crystal & symmetry & theory & refractive index at long wavelengths \\
\hline
ClH6ISr4 & P1, #1 & ML-r²SCAN+rVV10 shifted to the HSE06 gap & 1.92 \\
F9FeNi2Y & C2/c, #15 & ML-r²SCAN+U shifted to the HSE06 gap & 1.522 \\
Pm2GeO5 & P21/c & ML-r²SCAN shifted to the HSE06 gap & 1.90 \\
As2CsS5ScSe2 & C2, #5 & ML-r²SCAN+rVV10 shifted to the HSE06 gap & 2.44 \\
AlTeO4 & Pc & ML-r²SCAN shifted to the HSE06 gap & 2.04 \\
Cs2NaYI6 & Fm-3m & ML-r²SCAN+rVV10 shifted to the HSE06 gap & 1.89 \\
Se5SnY2 & P2_1/c, #14 & ML-r²SCAN shifted to the HSE06 gap & 3.02 \\
O5PV & Imm2, #44 & ML-r²SCAN shifted to the HSE06 gap & 2.05 \\
BiGaIn2Se6 & P2_1/c, #14 & ML-r²SCAN+rVV10 shifted to the HSE06 gap & 2.92 \\
CO2Si2 & R3m, #160 & ML-r²SCAN+rVV10 shifted to the HSE06 gap & 1.88 \\
C28H24NiN18 & P-1, #2 & ML-r²SCAN+rVV10 shifted to the HSE06 gap & 1.76 \\
Fe2Ga11LaMnO22 & C2/m, #12 & ML-r²SCAN+U shifted to the HSE06 gap & 1.93 \\
Sr11CdV24O72 & Pm & ML-r²SCAN shifted to the HSE06 gap & 2.01 \\
KNa2GdCl6 & R-3 & ML-r²SCAN+rVV10 shifted to the HSE06 gap & 1.559 \\
Mg3N6TiZr2 & C2/m, #12 & ML-r²SCAN shifted to the HSE06 gap & 2.77 \\
H2NO3Rb3Ti & P-1, #2 & ML-r²SCAN shifted to the HSE06 gap & 1.70 \\
LiCd2ClO6 & R-3 & ML-r²SCAN shifted to the HSE06 gap & 1.85 \\
Fe8InNiO20Sr4 & C2/c, #15 & ML-r²SCAN+U shifted to the HSE06 gap & 2.21 \\
Br2LuSe2 & P-1, #2 & ML-r²SCAN+rVV10 shifted to the HSE06 gap & 2.33 \\
O6P2Zn2 & P-1, #2 & ML-r²SCAN+rVV10 shifted to the HSE06 gap & 1.69 \\
C2O6SmTa & P2_1/c, #14 & ML-r²SCAN shifted to the HSE06 gap & 1.98 \\
Pb2CdTeO6 & Fm-3m & ML-r²SCAN+U shifted to the HSE06 gap & 2.26 \\
Ca2O10Ta2Te & Pbca, #61 & ML-r²SCAN shifted to the HSE06 gap & 1.92 \\
FeHO14P4Sr2 & P1, #1 & ML-r²SCAN+U shifted to the HSE06 gap & 1.67 \\
O7ReSc3 & C222_1, #20 & ML-r²SCAN shifted to the HSE06 gap & 2.27 \\
Ba2LaNbO6 & P21/c & ML-r²SCAN shifted to the HSE06 gap with spin–orbit coupling & 2.07 \\
CsBiCu2F8 & I422 & ML-r²SCAN shifted to the HSE06 gap & 1.580 \\
C13H19ZrO5 & P2_1, #4 & ML-r²SCAN+rVV10 shifted to the HSE06 gap & 1.70 \\
CuF6Mo & P-1, #2 & ML-r²SCAN+U shifted to the HSE06 gap & 1.75 \\
C8H14MgO12 & P-1, #2 & ML-r²SCAN+rVV10 shifted to the HSE06 gap & 1.68 \\
NaGdGeS4 & P21 & ML-r²SCAN shifted to the HSE06 gap & 2.26 \\
CsSnScSe3 & Cmcm & ML-r²SCAN+rVV10 shifted to the HSE06 gap & 2.78 \\